These calculated values have been blurred a little, so none is exact

{"formula": "monoclinic HfO2", "case": "complex of a substitutional N impurity at the O site and a substitutional S impurity at the O site (N_O–S_O)", "xc": "approximate HSE", "remark": "the host may rearrange around N_O–S_O(+3); a level of N_O–S_O may be missing", "complex binding energy (N_O[+] + S_O[2+] ⇌ (N_O-S_O)[3+], energy cost of separating the pair) [eV]": 1.69}
{"formula": "monoclinic Ga2O3", "case": "complex of a substitutional Si impurity at the Ga site and a Ga vacancy (Si_Ga–V_Ga)", "xc": "approximate HSE", "remark": "Si_Ga–v_Ga(+2) can rearrange into a lower defect; the host may rearrange around Si_Ga–v_Ga(+2); Si_Ga–v_Ga can rearrange into a lower defect; v_Ga(+2) can rearrange into a lower defect; the host may rearrange around v_Ga(+2); v_Ga can rearrange into a lower defect", "complex binding energy (Fermi level at the host's own trapped hole's level, energy cost of separating the pair) [eV]": -0.58}
{"formula": "4H-SiC", "sg": "P63mc", "case": "Mg on Si's site next to P on Si's site", "xc": "approximate HSE", "complex binding energy (neutral pair from neutral constituents, energy cost of separating the pair) [eV]": 2.74}
{"formula": "monoclinic ZrO2", "sg": "P21/c", "case": "Al on Zr's site next to F on O's site", "xc": "approximate HSE", "complex binding energy (Al_Zr[-] + F_O[+] ⇌ (Al_Zr-F_O)[0], energy cost of separating the pair) [eV]": 0.33}
{"formula": "corundum (Al2O3)", "case": "complex of a substitutional Hf impurity at the Al site and a substitutional Zr impurity at the Al site (Hf_Al–Zr_Al)", "xc": "approximate HSE", "complex binding energy (Hf_Al[+] + Zr_Al[+] ⇌ (Hf_Al-Zr_Al)[2+], energy cost of separating the pair) [eV]": -0.3}
{"formula": "c-Si", "case": "complex of a Bi substitutional and O at an interstitial site (Bi_Si–O_i)", "xc": "approximate HSE", "complex binding energy (Bi_Si[+] + O_i[0] ⇌ (Bi_Si-O_i)[+], energy cost of separating the pair) [eV]": 0.1}
{"formula": "HfZrO4", "sg": "#7", "case": "complex of a substitutional Al impurity at the Zr site and a substitutional Mg impurity at the Hf site (Al_Zr–Mg_Hf), long-range-ordered alloy", "xc": "approximate HSE", "remark": "Al_Zr–Mg_Hf can rearrange into a lower defect", "complex binding energy (Al_Zr[-] + Mg_Hf[2-] ⇌ (Al_Zr-Mg_Hf)[3-], energy cost of separating the pair) [eV]": -0.19}
{"formula": "wurtzite ZnO", "sg": "#186", "case": "complex of a Zn vacancy and H at an interstitial site (V_Zn–H_i)", "xc": "approximate HSE", "complex binding energy (V_Zn[2-] + H_i[+] ⇌ (V_Zn-H_i)[-], energy cost of separating the pair) [eV]": 2.61}